Properties predicted by machine learning (not simulated directly)

[ML-DFT (r2SCAN)] tetragonal VMoRu2 in P4/mmm: absorptive part of the interband relative permittivity at 0.75 eV = 61